# Surrogate-model predictions for possibly hypothetical materials

formula, space group, method, ΔEf [eV per atom]
Rh4In3SnSb4, P-43m, ML-r2SCAN meta-GGA, -0.44